## P4<sub>1</sub>2<sub>1</sub>2 SiO<sub>2</sub>(101) deposited on I4/mmm Pr<sub>2</sub>O<sub>2</sub>Te(101)
ML-r²SCAN+rVV10 with HSE06 band edges results
remark: 4f levels left out
valence offset (film less substrate): -4.50 eV

## LaZn<sub>5</sub>(101) (Pnma)
ML-r2SCAN results
surface energy: 1.17 J/m²

## Ca2Cu5Pt6Rh2Au5 (C2/m)
ML-r2SCAN results
energy of formation: -0.29 eV per atom

## crystalline AlCr on an a-HfSiO<sub>4</sub> substrate, with 4.5 O/nm² at the interface
ML-r2SCAN results
remark: a learned potential made the glass
unrelaxed work of separation: 1.55 J/m²

## crystalline Ag3Cu on amorphous ZrO2 with 7 O/nm² between them
ML-r2SCAN results
remark: a learned potential made the glass; this method failed a lab check
effective work function: 5.95 eV

## SrAlON (Pmc21), Ti on Al's site
ML-r²SCAN with HSE06 band edges results
remark: further charges may be stable
transition level above valence band (+1/0): 3.16 eV

## P4<sub>2</sub>/mnm GeO<sub>2</sub>(110)/P-1 Te<sub>3</sub>SeO<sub>8</sub>(001) interface
ML-r²SCAN+rVV10 results
remark: this method failed a lab check
work of separation: 0.46 J/m²

## amorphous GeHfON (29.1 at.% Ge, 6.8 at.% Hf, 48.7 at.% O and 15.4 at.% N)
ML-r²SCAN with HSE06's shift results
remark: a learned potential made the glass; this method failed a lab check
predicted Tauc gap: 3.79 eV

## In<sub>2</sub>BiPd<sub>24</sub>S<sub>3</sub> (Cmme)
ML-r²SCAN+rVV10 results
shear modulus: 39.2 GPa

## RuWC<sub>2</sub>(10-14) (R-3m)
an ML model of the study of adsorption in HSE06 (starting from r²SCAN's structures) results
adsorption energy of H by HSE06: -0.62 eV

## MgTiO3 (R-3), O migration by the vacancy mechanism, charge: -2, path: the easiest
ML-HSE06 on a learned potential's paths results
migration barrier: 0.90 eV

## KLuZnSe<sub>3</sub>(001) (Cmcm)
ML-r2SCAN results
adsorption energy of H by r2SCAN: 1.44 eV

## interface of KTaO<sub>3</sub> with KTa<sub>0.25</sub>Nb<sub>0.75</sub>O<sub>3</sub> on YInO<sub>3</sub>(001)
an ML model of a dielectric-dependent hybrid + spin-orbit coupling results
remark: this method failed a lab check
electron barrier from the first layer into the second: -0.58 eV

## interface of InAs with GaP on InP(001)
ML-HSE06 + spin-orbit coupling results
remark: this method failed a lab check
hole barrier from the first layer into the second: 0.22 eV

## Pnma Ca<sub>2</sub>Ge(100) deposited on Fm-3m CaF<sub>2</sub>(111)
ML-r²SCAN+rVV10 with HSE06 band edges results
valence offset (film less substrate): 7.04 eV

## amorphous SiBON (30.8 at.% Si, 8.2 at.% B, 35.4 at.% O and 25.6 at.% N)
ML-r²SCAN with HSE06's shift results
remark: a learned potential made the glass; this method failed a lab check
predicted Tauc gap: 5.22 eV

## Ba4TeO3 (R-3), K on Ba's site
ML-r²SCAN+rVV10 with HSE06 band edges results
remark: further charges may be stable
transition level above valence band (+1/0): 0.15 eV

## Pn-3m SiC2N4(100) on R-3c InF3(0001)
ML-r²SCAN+rVV10 results
remark: this method failed a lab check
work of separation: 1.28 J/m²

## lithium orthophosphate (I4/mmm)
ML-r2SCAN results
hole mass: 2.67 m_e

## cadmium metagermanate (P2<sub>1</sub>/c), Cd–Ge antisite pair, charge: 0
ML-r²SCAN+U results
energy to exchange two nearby atoms: 3.09 eV

## hafnium diphosphide (Pnma)
ML-r²SCAN+rVV10 results
plasma frequency: 2.08 eV

## interface between Al(111) and MoC(10−10) (tungsten carbide type)
ML-r²SCAN+rVV10 results
remark: this method failed a lab check
work of separation: 3.57 J/m²

## HgNi<sub>2</sub>Se<sub>3</sub> (Cmcm)
ML-HSE06 results
predicted band gap: 0.00 eV

## MoS<sub>2</sub> monolayer on an As(01-12) electrode
ML-r²SCAN+rVV10 with HSE06 band edges results
remark: this method failed a lab check
electron barrier: 0.40 eV